We used a machine-learned model to estimate what the named method would give for every value below; these are not calculations or measurements. Some random noise has been added.

At the estimated HSE06 level, the pair stabilization energy (energy saved by combining two neutral defects into a neutral complex) for La substituting for Ge and Be substituting for Si side by side in SiGe, ordered as zinc blende (the real alloy is random) is 1.2 eV.
In the estimated HSE06 description of one Au atom in an interstitial position as a nearest neighbour of C at an interstitial site in zinc-blende GaP, the binding energy (drop in energy from two distant neutral defects to one neutral pair) is 1.4 eV.
Question: For a layer of Sr(001) on a substrate of BaO-ended cubic perovskite-type BaZrO3(001) with Mn at 3/4 monolayer coverage sandwiched between them (remark: not checked against measurements), what is the work of adhesion (energy per area to part the interface into relaxed surfaces, leaving the impurity where the energy is lower) in estimated r2SCAN? Answer: 0.51 J/m².
Applied to a single B atom replacing Si at an interface site in the PtGe2/Si(110) stack (remark: an idealized interface), estimated r2SCAN gives the segregation energy (energy change on moving the dopant from inside the semiconductor to its most stable interface site) as about -0.39 eV.
Applied to an extra Na atom between lattice sites directly beside B occupying one Ga site in GaAs, estimated HSE06 gives the pair binding energy (neutral charge states, negative if unbound) as about 0.38 eV.
The estimated r2SCAN prediction for the bulk-to-interface segregation energy of an extra C atom between lattice sites at the interface of Si(110) with an overlayer of YZn (remark: an idealized interface) is -2.2 eV.
The estimated r2SCAN number for the interfacial work of separation (both surfaces relaxed, impurity retained by the one that binds it more strongly) of a film of Mo(110) on B-ended aluminium diboride-type TiB2(0001) with a sheet density of 1.2e15 F atoms per cm² at the interface (remark: not checked against measurements) is 0.16 J/m².
At the estimated HSE06 level, the pair binding strength (energy by which the neutral pair lies below its separate neutral constituents) for the Co_i defect immediately neighbouring a single F atom replacing Si in silicon is 2.4 eV.
The table lists the estimated HSE06 pair stabilization energy (energy saved by combining two neutral defects into a neutral complex) for the first-neighbour pair formed by Ag at a site normally held by Zn and interstitial Cr in ZnS as 3.6 eV.
The value we adopt for the estimated r2SCAN+rVV10 work of separation (relaxed separated slabs minus the joined interface, per unit area, with the impurity on its preferred side) of the Mo(110)/TaN-ended ε-Fe2N-type Ta2N(11-21) junction incorporating Si at a dose of 4.9e14 cm^-2 (remark: this method has passed no lab check, and failed one on pairs that react) is 3.5 J/m².
Estimated HSE06 | monolayer WSe2 containing Si substituting for Se and N on the Se sublattice as nearest neighbours | neutral complex binding energy | 0.8 eV
The predicted relaxed work of separation for the W(110)/orthorhombic perovskite-type YAlO3(010) interface with a sheet density of 3.6e14 N atoms per cm² (remark: this method failed a lab check: a work of adhesion's change between two substrates), using estimated r2SCAN+rVV10, is 2.5 J/m2.
The relaxed work of separation (impurity left on the energetically preferred surface) that estimated r2SCAN assigns to an interface holding S at an areal density of 13.5 nm^-2 between Au(111) and TiSi2(001) (C49 structure) (remark: not checked against measurements) is about 0.2 J/m².
For substitutional Zn on the Mo site with an empty Se lattice site as its nearest neighbour in monolayer MoSe2, the binding energy (neutral pair relative to its separate neutral parts, positive if bound) at the estimated HSE06 level of theory is 2.35 eV.
For Os on Si(111) with Be substituting for Si at the interface (remark: an idealized interface), estimated r2SCAN gives the segregation energy per dopant atom as -2.19 eV.
